SmVO3 [Pnma], (100) surface, from the bulk band edges by ML-r2SCAN+U (remark: 4f levels left out) -> VBM depth below vacuum 4.3 eV
C6H10EuN3O11As2 [Pm] by ML-r2SCAN+rVV10 -> estimated Eg 0.5 eV
YIr on a β-Ga2O3(-201) substrate by ML-r2SCAN with HSE06 band edges (remark: this method failed a lab check) -> n-type SBH -0.2 eV
Ni6ZnAl5 [Cmmm] by ML-r2SCAN -> free-carrier plasma frequency 6.6 eV
film of Rh3Y on amorphous SiO2 by ML-r2SCAN (remark: a learned potential made the glass) -> work of separation W_sep without relaxation 1.6 J/m^2
Sr2Zr7O16 [R-3], Zr vacancy by ML-r2SCAN with HSE06 band edges (remark: further charges may be stable) -> (0/-1) defect level above the top of the valence band 1.7 eV
Zr2Si on a GaSb(110) substrate by ML-r2SCAN -> interface energy per unit area 0.7 J/m^2
InAs [F-43m], Pd on As's site by an ML model of the study of a defect (r2SCAN+rVV10, against HSE06's band edges) (remark: further charges may be stable) -> formation energy of the defect with the Fermi level at mid-gap, under growth conditions that favour it 1.9 eV
Li2AgAsS4 [I-4] by ML-r2SCAN -> direction-averaged phonon thermal conductivity of the isotopically pure crystal at 300 K from the Boltzmann transport equation with r2SCAN 1.5 W m⁻¹ K⁻¹
HoRh(110) [Pm-3m]/SrSnO3(001) [Pnma] junction by ML-r2SCAN+rVV10 (remark: this method failed a lab check) -> work per unit area to separate the interface into two free surfaces 3.1 J/m^2
Pd20Ni7 [R-3], (01-12) slab by ML-r2SCAN -> r²SCAN adsorption energy of OH 0.0 eV
amorphous SiO2/HfO2 with an oxide layer of 50% B and 50% Gd by ML-r2SCAN (remark: a learned potential made the glass; this method failed a lab check; the HfO2 is largely crystalline) -> threshold-voltage change (ΔVTH) -0.32 V
melt-quenched amorphous Si0.83Ta0.17O1.52N0.38 by ML-r2SCAN (remark: a learned potential made the glass) -> estimated E_gap (incl. tail states) 2.6 eV
InSi2C2N [P3m1], (11-20) slab by ML-r2SCAN -> VBM depth below vacuum 4.9 eV
BiScSe2 [R-3m] by ML-r2SCAN+rVV10 -> bulk modulus B 57 GPa
Sc2Zr2SiO6(SbO3)2 [C2], (112) slab by ML-r2SCAN -> VBM depth below vacuum 6.2 eV